Rough figures, taken from calculations and perturbed at random.

In the case of P on C's site next to S on C's site in C (Fd-3m), the metastable donor ionization energy (0/+) from approximate DFT-HSE06 is about 1.72 eV.
Checked the approximate DFT-HSE06 metastable trap depth Ec − Et (+/2+) for La on Hf's site next to N on O's site in HfZrO4 (Pc, an ordered alloy) and got 3.3 eV.
For the metastable trap depth Ec − Et (−/0) of the N-Cu pair (N_O–Cuᵢ) in α-quartz SiO₂, approximate DFT-HSE06 yields about 0.09 eV.
The approximate DFT-HSE06 prediction for the metastable donor ionization energy (0/+) of the Ca-vacancy pair (Ca_Ga–V_O) in beta-Ga₂O₃ is 0.91 eV.
The approximate DFT-HSE06 prediction for the metastable trap depth Ec − Et (2−/−) of the Ge-Ge pair (Ge_Al–Ge_Al) in alpha-Al₂O₃ is 2.45 eV.
Entry for the Mg-H pair (Mg_Sc–Hᵢ) in cubic Sc₂O₃: approximate DFT-HSE06 metastable trap depth Ec − Et (2−/−) = 4.0 eV.
Property: metastable trap depth Ec − Et (2−/−); system: the P-H pair (P_Si–Hᵢ) in beta-Si₃N₄; approximate DFT-HSE06 value: 1.96 eV.
Approximate DFT-HSE06 | an oxygen–yttrium divacancy (V_O–V_Y) in bixbyite Y₂O₃ (remark: the host may rearrange around v_O–v_Y(+2)) | metastable trap depth Ec − Et (+/2+) | 4.4 eV
Our approximate DFT-HSE06 estimate of the metastable trap depth Ec − Et (+/2+) for the F-vacancy pair (F_O–V_O) in hafnon (HfSiO₄) is 5.71 eV.
The approximate DFT-HSE06 data give the metastable trap depth Ec − Et (2+/3+) for the As-N pair (As_N–Nᵢ) in GaN (remark: As_N–N_i(+3) has rearranged away from the named sites) as about 1.80 eV.
